| Formula | Symmetry | Functional | Result |
|---|---|---|---|
| trigonal Cs3TlTe2O8 | P-3m1, no. 164 | ML-DFT-r2SCAN | net spin moment 0.000 μB/atom |
| tetragonal KLiS | P4/nmm, no. 129 | ML-DFT-r2SCAN | stiffness matrix element C11 63 GPa |
| orthorhombic Sr2NiZn | Amm2, no. 38 | ML-DFT-r2SCAN | reflectance at 633 nm 56.7 % |
| orthorhombic Li5SbO5 | Aea2, no. 41 | ML-DFT-r2SCAN | Pugh's ductility index (B/G) 1.55 |
| cubic Cs2Rb3P3Au3 | Fm-3m, no. 225 | ML-DFT-r2SCAN | energy of the next conduction band above the lowest one 0.38 eV |
| Ni2GaS6 | Pca21 | ML-DFT-r2SCAN | μ_0M_s 0.017 T |
| monoclinic Sr2Ca2Mg2Te3O3 | P21/c, no. 14 | ML-DFT-r2SCAN | r2SCAN band gap without spin-orbit coupling 2.61 eV |
| LaNiSbO | P4/nmm | ML-DFT-r2SCAN | lowest plasma frequency ωp 0.72 eV |
| monoclinic SnSiF6 | C2/m, no. 12 | ML-r2SCAN with spin–orbit coupling | r2SCAN-calculated gap including spin-orbit effects 5.31 eV |
| tetragonal La7Ni17 | I-42m, no. 121 | ML-DFT-r2SCAN | reflectance at 550 nm 56.1 % |
| orthorhombic LaRu2Al5 | Immm, no. 71 | ML-DFT-r2SCAN | energy of the lowest plasmon mode 15.4 eV |
| cubic In7GaP8 | F-43m, no. 216 | ML-r2SCAN+rVV10 shifted to the HSE06 gap | ideal solar cell efficiency for a 0.5 μm thick absorber with direct absorption only 29.0 % |